Approximate values from a learned model for possibly hypothetical materials:

ML-r2SCAN+rVV10 with HSE06 band edges run on cubic boron nitride (100) contacted by Ta₆S (101̄), lattice match 2 (remark: this method failed a lab check) finished: electron barrier = 3.02 eV
ML-DFT-r2SCAN run on rhombohedral Rh₃Co₂Sr₂B₄(112̄6) surface (space group No. 148) finished: work function = 3.28 eV
ML-DFT-r2SCAN run on amorphous SiO₂/HfO₂ with a mixed-oxide dipole layer (75% Cs, 25% Th) (remark: a learned potential made the glass; this method failed a lab check; the HfO2 is largely crystalline) finished: threshold shift = -1.699 V
ML-DFT-r2SCAN run on La4Ru3Pt (space group Pmmm) finished: shear modulus = 27.1 GPa
ML-r2SCAN+rVV10 with HSE06 band edges run on wurtzite-type gallium nitride (101̄0)/molybdenum (110) interface finished: electron barrier = 1.13 eV
ML-DFT-r2SCAN run on orthorhombic Ba₂₁Si₂As₁₄Pd₇Ru (space group No. 62) finished: formation energy = -1.14 eV per atom
ML-r2SCAN+U+rVV10 run on monoclinic W₉Mo₂Sr₁₇O₄₆(101̄) surface (space group No. 14) finished: ionization potential = 3.55 eV
ML-r2SCAN+U run on orthorhombic U₃CeO₈ (space group No. 65), neutral Ce vacancy, Ce-rich regime finished: formation energy = 6.25 eV
ML-DFT-r2SCAN run on triclinic AlInSi₂S₆ (space group No. 1) finished: electronic permittivity by r2SCAN = 5.51
ML-DFT-r2SCAN run on glassy titanium tungsten hafnium oxide (Ti₀.₅₁W₀.₃₁Hf₀.₁₈O₂.₃₁) (remark: a learned potential made the glass) finished: static dielectric constant = 18.7
ML-DFT-r2SCAN run on Ba3ZrSn4 (space group Cmc21) finished: formation energy = -0.67 eV per atom
ML-DFT-HSE06 run on rhombohedral SnBa₂SbN (space group No. 160) finished: estimated band gap = 0.73 eV
ML-r2SCAN+rVV10 run on P6/mmm TaB2(10-12) on Pm-3m MgAu(111) (remark: this method failed a lab check) finished: work of separation = 2.83 J/m²
ML-r2SCAN+rVV10 with HSE06 band edges run on scheelite-type hafnium germanate (001)/titanium nitride (001) interface finished: electron barrier = 1.32 eV
ML-DFT-r2SCAN run on Ti9Co7In14 (space group Fm-3m), (210) surface finished: work function = 4.19 eV
ML-r2SCAN+rVV10 run on Ti₂AlN (0001)/Cs₂HgO₂ (001) interface (remark: this method failed a lab check) finished: work of separation = 0.48 J/m²